Estimated by a model fitted to DFT

Hf0.5Zr0.5O2 in hafnia's polar orthorhombic form, with Hf and Zr in alternate (001) planes, Y on Hf's site next to a vacancy of Hf
functional: ML-predicted HSE06
binding energy of the complex formed via Y_Hf(-1) + v_Hf(-1) → Y_Hf–v_Hf(-2): 0.08 eV

crystalline InGaZnO4, with Ga and Zn ordered in rows, Cd on In's site next to Zn on Ga's site
functional: ML-predicted HSE06
binding energy of the neutral pair: 0.22 eV

bixbyite In2O3, single N atom replacing O with a single As atom replacing O as its nearest neighbour
functional: estimated HSE06
neutral binding energy: 1.68 eV

monoclinic HfO2 (P21/c), P on O's site next to a vacancy of Hf
functional: ML-HSE06
fixed-charge binding energy (q = +3): 8.68 eV

bulk 2H-MoS2, V_S-O_i complex
functional: ML-HSE06
binding energy (positive if they attract) (Fermi level at mid-gap): 1.15 eV

zinc-blende ZnSe (F-43m), F on Se's site next to interstitial H
functional: estimated HSE06
E_B (neutral): 2.87 eV

monoclinic ZrO2, P on Zr's site next to P on Zr's site
functional: surrogate HSE06
stabilization energy of the pair in P_Zr(-3) + P_Zr(-1) → P_Zr–P_Zr(-4): 0.87 eV

wurtzite AlN, C substituting for N next to a Cr atom at an interstitial site
functional: surrogate HSE06
binding energy associated with C_N(+1) + Cr_i(+2) → C_N–Cr_i(+3): 1.39 eV

zinc-blende CdTe (F-43m), complex of a single I atom replacing Te and S on the Te sublattice at nearest-neighbour separation
functional: ML-HSE06
binding energy (positive if they attract) (Fermi level at mid-gap): 0.08 eV

anatase TiO2, Sn_Ti-Ti_i complex
functional: ML-estimated HSE06
binding energy (positive if they attract) (Sn_Ti(0) + Ti_i(+4) → Sn_Ti–Ti_i(+4)): 0.09 eV

4H-SiC (P63mc), Cr_i interstitial beside Sn substituting for C
functional: surrogate HSE06
reaction energy gain for Sn_C(0) + Cr_i(+2) → Sn_C–Cr_i(+2): 0.71 eV

cubic BAs, Ca_B substitution next to F replacing an As atom
functional: ML-estimated HSE06
association energy for Ca_B(0) + F_As(+1) → Ca_B–F_As(+1): 3.18 eV

rutile SnO2 (P42/mnm), As_O substitutional defect and Al occupying one Sn site on neighbouring sites
functional: ML-predicted HSE06
energy gain upon Al_Sn(-1) + As_O(+3) → Al_Sn–As_O(+2): 2.6 eV

β-Si3N4 (P63/m), In replacing a Si atom paired with Ti on the Si site
functional: ML-HSE06
binding energy of the complex formed via In_Si(0) + Ti_Si(0) → In_Si–Ti_Si(0): 0.11 eV

rock-salt MgO, Na on Mg's site next to interstitial Ni
functional: estimated HSE06
pair binding energy (Na_Mg(-1) + Ni_i(+1) → Na_Mg–Ni_i(0)): 0.66 eV

diamond cubic Si (Fd-3m), single K interstitial with the Mn_i defect as its nearest neighbour
functional: ML-estimated HSE06
association energy for K_i(+1) + Mn_i(0) → K_i–Mn_i(+1): 0.29 eV